ML-r2SCAN+rVV10 gives the trigonal BeLa2O2C(01-12) surface in P-3m1, trigonal a work function Φ of 2.5 eV. ML-r2SCAN+rVV10 gives melt-quenched amorphous Si0.78Al0.22O0.738N0.768 (remark: a learned potential made the glass) a modulus of elasticity of 173 GPa. ML-DFT (r2SCAN) gives tetragonal NbBSbIr2Pt5 in P4/mmm, tetragonal a B0 of 245 GPa. ML-DFT (r2SCAN) predicts that the NiAs/InAlAs2(001) interface has an areal energy density of the interface of 0.9 J/m2.